Approximate values: calculated results with some random noise added.

System: selenium incorporated in the film on the Si site surrounded by 2 Ti and 2 Si atoms (site 1) in wide sample 9 of silicon contacted with amorphous Ti0.50Si0.50; functional: approximate r2SCAN (VASP, relaxed, k points: 3); electron barrier height shift: about -0.10 eV.
Method: approximate HSE; property: metastable trap level Et − Ev (0/+1); structure: a Sn_Al center in w-aluminum nitride; value: about 4.4 eV.
The predicted trap level Et − Ev (-2/-1) for a P_Te-V_Cd pair in zinc blende cadmium telluride (remark: the host may rearrange around P_Te–v_Cd(-1); P_Te–v_Cd can rearrange into a lower defect), using approximate HSE, is 1.1 eV.
In this work, the binding energy for (H_i-O_i)^+1 formed from H_i^+1 + O_i^0 (energy released on pairing) for a H_i-O_i pair in IGZO (P2/m, an ordered alloy) at the approximate PBE0 level is about 0.3 eV.
Modelling diffusion of the Si_Ag-V_Ag complex in silver (Fm-3m, fcc) with approximate r²SCAN, one finds that the solute-vacancy binding energy (positive = attractive) is about 0.16 eV.
For La on Al's site next to Zn on Al's site in alpha-Al2O3 (R-3c) (remark: La_Al–Zn_Al(+3) may not be converged; the host may rearrange around La_Al–Zn_Al(+2); the host may rearrange around La_Al–Zn_Al(+3)), the trap depth Ec − Et (+2/+3) expected from approximate HSE is 8.21 eV.
With exchange and correlation described by approximate r²SCAN, the 3D migration energy Em (upper bound) for migration of the tantalum interstitial in alumina (C2/m, θ-phase, 2+ charge state, unpaired electrons: 1) is 2.52 eV.
The approximate r2SCAN with HSE06 band edges functional places the Ec − EF at the interface for Hf5Ge3 on GaN(000-1) (remark: this method failed its lab check) at about 1.4 eV.
The valence band discontinuity ΔEv (positive if higher in WSeS) obtained with approximate r2SCAN+rVV10 with HSE06 band edges for WSi2N4/WSeS bilayer (remark: this method failed a lab check: barrier for holes) is about -0.2 eV.
In this work, the conduction band discontinuity ΔEc (positive if higher in PbSnO3) for the SrZrxSn1−xO3 (x = 0.5)/PbSnO3 heterojunction on a (001) PbSnO3 substrate (remark: this method failed a lab check: barrier for electrons) at the approximate dielectric-dependent hybrid + SOC level is -2.66 eV.
Q: What is the approximate HSE binding energy for neutral pair from neutral constituents (energy released on pairing) for C on Si's site next to In on Si's site in diamond cubic Si (Fd-3m)? A: about 0.86 eV.
For a system consisting of GeSe/Sb2Te2Se bilayer (remark: this method failed a lab check: barrier for holes), the approximate r2SCAN+rVV10 with HSE06 band edges valence band discontinuity ΔEv (positive if higher in Sb2Te2Se) is about -0.2 eV.
Going by approximate HSE, the segregation energy E_seg from the GaAs interior for oxygen occupying the arsenic site at the boundary between the In0.25Ga0.75As layer and the underlying GaAs(001) (1.56×10¹⁴ per cm²) should be about -0.25 eV.
The entry for a V_Zr center in monoclinic zirconia (remark: the host may rearrange around v_Zr(-1); v_Zr can rearrange into a lower defect) records the approximate r²SCAN metastable trap level Et − Ev (-2/-1) as about 1.59 eV.
